Calculated results with some random noise added

When an oxygen atom occupying a nitrogen lattice site neighboring a hydrogen interstitial in β-trisilicon tetranitride is calculated with approximate HSE (remark: the host may rearrange around O_N(-1)), the binding energy (positive if they attract) (O_N(-1) + H_i(-1) → O_N–H_i(-2)) is 0.18 eV.
When C on Si's site next to a vacancy of Si in 4H-SiC (P63mc) is calculated with approximate HSE (remark: C_Si–v_Si(+1) can rearrange into a lower defect; C_Si–v_Si can rearrange into a lower defect; v_Si can rearrange into a lower defect), the binding energy (positive if they attract) (C_Si(0) + v_Si(0) + h⁺ → C_Si–v_Si(+1)) is 0.74 eV.
We ran approximate HSE on Al on Si's site next to Bi on Si's site in diamond cubic Si (Fd-3m) and found that its binding energy (positive if they attract) (Fermi level at mid-gap) is 0.45 eV.
We ran approximate HSE on Ge on Al's site next to a vacancy of Al in α-Al2O3 (R-3c) (remark: Ge_Al–v_Al can rearrange into a lower defect; v_Al can rearrange into a lower defect) and found that its binding energy (positive if they attract) (Ge_Al(+1) + v_Al(-2) → Ge_Al–v_Al(-1)) is 1.81 eV.
When a lithium atom occupying an aluminum lattice site neighboring a silicon atom occupying an aluminum lattice site in wurtzite aluminium nitride is calculated with approximate HSE, the transition level above valence band (0/-1) is 1.35 eV.
We ran approximate HSE on W on Hf's site next to Y on Hf's site in monoclinic HfO2 (P21/c) (remark: the host may rearrange around Y_Hf(+1)) and found that its binding energy (positive if they attract) (Fermi level at the host's own trapped hole's level) is 0.35 eV.
We ran approximate HSE on a nitrogen atom occupying an oxygen lattice site neighboring a zinc atom occupying a tin lattice site in rutile stannic oxide and found that its binding energy (positive if they attract) (N_O(+2) + Zn_Sn(0) → N_O–Zn_Sn(+2)) is 5.3 eV.
When a substitutional boron dopant neighboring a vacancy in diamond (carbon) is calculated with approximate HSE, the transition level above valence band (-1/-2) is 4.86 eV.
We ran approximate HSE on an aluminum atom occupying a boron lattice site neighboring a carbon atom occupying a nitrogen lattice site in h-boron nitride (P6_3/mmc) (remark: some electrons of Al_B(-2) may be the host's own) and found that its binding energy (positive if they attract) (Fermi level at the conduction band's bottom) is -1.03 eV.
When a molybdenum vacancy neighboring a sulfur vacancy in 2H-molybdenum(IV) sulfide (P6_3/mmc) is calculated with approximate HSE, the binding energy (positive if they attract) (v_Mo(0) + v_S(0) → v_Mo–v_S(0)) is 2.4 eV.
When a hafnium atom occupying a lanthanum lattice site neighboring a nitrogen atom occupying an oxygen lattice site in A-lanthanum(III) oxide is calculated with approximate HSE, the transition level above valence band (+3/0) is 2.28 eV.
We ran approximate HSE on an arsenic vacancy neighboring a gallium vacancy in ZB gallium(III) arsenide and found that its transition level above valence band (+1/0) is -0.26 eV.
We ran approximate HSE on Zr vacancy in ZrSiO4 (I41/amd) (remark: the host may rearrange around v_Zr(0)) and found that its transition level above valence band (0/-2) is 1.09 eV.
We ran approximate HSE on an aluminum atom occupying a gallium lattice site neighboring a fluorine atom occupying a nitrogen lattice site in wurtzite gallium(III) nitride (P6_3mc) and found that its binding energy (positive if they attract) (Al_Ga(0) + F_N(+2) → Al_Ga–F_N(+2)) is 0.24 eV.
When a fluorine atom occupying an oxygen lattice site neighboring a hafnium atom occupying a silicon lattice site in alpha-quartz silicon dioxide (P3_221) is calculated with approximate HSE (remark: the host may rearrange around F_O(0)), the binding energy (positive if they attract) (between neutral defects) is 1.11 eV.
We ran approximate r²SCAN on diffusion of interstitial aluminum in rhombohedral lithium metatantalate (triply positive) and found that its migration barrier (within the (0 0 1) plane) is 2.39 eV.